{"formula": "orthorhombic ScCa₄Pt₂", "sg": "No. 65", "xc": "ML-DFT (r2SCAN)", "interband ε2 (1.25 eV)": 22.6}
{"formula": "rhombohedral W₃MoTe₂Se₆", "sg": "No. 160", "xc": "ML-r2SCAN+rVV10 and r2SCAN", "total infrared intensity [km/mol]": 383}
{"formula": "tetragonal CaC₄O₄", "sg": "No. 141", "xc": "ML-r2SCAN + spin-orbit coupling", "valence spin splitting [meV]": 0.00}
{"formula": "Ba2CoPtC", "sg": "P4/mmm", "xc": "ML-DFT (r2SCAN)", "bulk over shear modulus": 2.22}
{"formula": "orthorhombic Mo₁₂In₃Al", "sg": "No. 47", "xc": "ML-DFT (r2SCAN)", "elastic constant (C13) [GPa]": 142}
{"formula": "CaAuAs2", "sg": "P4/nmm", "xc": "ML-DFT (r2SCAN)", "resistivity times mean free path [×10⁻¹⁶ Ω m²]": 14.6}
{"formula": "GaFe2CuNi2", "sg": "P21/m", "xc": "ML-DFT (r2SCAN)", "reflectance (650 nm) [%]": 59.3}
{"formula": "monoclinic Ca₂Sn₃Sc", "sg": "No. 8", "xc": "ML-DFT (r2SCAN)", "width of hyperbolic range [eV]": 0.000}
{"formula": "orthorhombic GaTeCl", "sg": "No. 31", "xc": "ML-r2SCAN+rVV10 shifted to the HSE06 gap", "refractive index at long wavelengths": 2.40}
{"formula": "ZrSb2", "sg": "Pnma", "xc": "ML-DFT (r2SCAN)", "reflectance (450 nm) [%]": 54.0}
{"formula": "orthorhombic YAu₆In", "sg": "No. 25", "xc": "ML-DFT (r2SCAN)", "interband ε2 (1.25 eV)": 35.6}
{"formula": "orthorhombic Ga₂TaAsO₈", "sg": "No. 65", "case": "300 K", "xc": "ML-DFT (r2SCAN)", "heat capacity weighted anharmonic linewidth percent of frequency": 2.29}
{"formula": "Sr2Y3PaP6", "sg": "C2/m", "xc": "ML-r2SCAN shifted to the HSE06 gap", "efficiency of an ideal solar cell 0.5 μm thick by direct absorption [%]": 13.4}
{"formula": "orthorhombic Au₃Ni₈Pd", "sg": "No. 62", "xc": "ML-DFT (r2SCAN)", "spin polarisation at Fermi level [%]": -70}
{"formula": "trigonal MnTaYO₆", "sg": "No. 163", "xc": "ML-r2SCAN+U", "Curie Weiss temperature [K]": 5}
{"formula": "orthorhombic Rb₇Ca₇Se₄Br₂₃", "sg": "No. 62", "xc": "ML-r2SCAN shifted to the HSE06 gap", "onset of direct absorption at 1 per μm [eV]": 3.09}
{"formula": "orthorhombic Y₂KScTe₅", "sg": "No. 26", "xc": "ML-r2SCAN + spin-orbit coupling", "r2SCAN gap with the coupling [eV]": 0.75}
{"formula": "CuGa2O4", "sg": "Pmma", "case": "at 300 K", "xc": "ML-r2SCAN+U", "median lifetime (heat carriers) [ps]": 18.6}
{"formula": "monoclinic Sr₂ZnCu₂", "sg": "No. 15", "xc": "ML-DFT (r2SCAN)", "interband ε2 (1 eV)": 37.3}
{"formula": "lithium hydroxide (001)/copper indium diselenide (110)", "xc": "ML-r2SCAN+rVV10", "interface dipole [eV]": -1.07}
{"formula": "tetragonal SrPd₂Si₂", "sg": "No. 139", "xc": "ML-DFT (r2SCAN)", "least unscreened plasma energy over polarisations [eV]": 5.11}
{"formula": "orthorhombic Gd₃Ni₄Ge₄", "sg": "No. 71", "xc": "ML-DFT (r2SCAN)", "Young's modulus [GPa]": 149}
{"formula": "orthorhombic CdMgS₂", "sg": "No. 38", "xc": "ML-DFT (r2SCAN)", "gap slope with pressure [meV/GPa]": 45}
{"formula": "orthorhombic Se₂Ga₃", "sg": "No. 64", "xc": "ML-DFT (r2SCAN)", "least unscreened plasma energy over polarisations [eV]": 1.58}
{"formula": "tetragonal Zr₃Sc₃Ta₉As₄P₃", "sg": "No. 99", "xc": "ML-r2SCAN+rVV10", "reflectance (450 nm) [%]": 47.5}
{"formula": "Ni15Pd4Te", "sg": "P4/mmm", "xc": "ML-DFT (r2SCAN)", "states at Fermi level [per eV per atom]": 1.17}
{"formula": "rhombohedral Mg₂PuMnO₆", "sg": "No. 146", "xc": "ML-DFT (r2SCAN)", "distance to the next valence band of its spin [eV]": 0.121}
{"formula": "tetragonal Na₄Ga₃Ge₃O₁₂I", "sg": "No. 140", "xc": "ML-DFT (r2SCAN)", "hole density of states mass [m_e]": 20.8}
{"formula": "Mg2Be2Po3S", "sg": "R3c", "xc": "ML-DFT (r2SCAN)", "mean sound speed [km/s]": 2.26}
{"formula": "Y3Zn4Ga2", "sg": "C2/m", "xc": "ML-DFT (r2SCAN)", "interband ε2 (5 eV)": 9.6}
{"formula": "Ca2Zn2Bi2O", "sg": "P63/mmc", "case": "at 300 K", "xc": "ML-r2SCAN+rVV10", "four phonon percent of heat carrying phonons scattering": 11.6}
{"formula": "orthorhombic Hf₂TaIr₃", "sg": "No. 71", "xc": "ML-DFT (r2SCAN)", "interband ε2 (3 eV)": 18.2}